Values estimated by a neural network for real and hypothetical materials:

We ran ML-r²SCAN+rVV10 on Mg3Zn2Te5 (I-4m2) and found that its enthalpy of formation is -0.81 eV per atom. When CaCoSi2 (R-3m) is calculated with ML-r2SCAN, the enthalpy of formation is -0.46 eV per atom. We ran ML-r²SCAN+rVV10 on MnAsO3 (C2/c) and found that its enthalpy of formation is -1.66 eV per atom. When Zn2Pd9Sb (P4/mmm) is calculated with ML-r2SCAN, the enthalpy of formation is -0.33 eV per atom.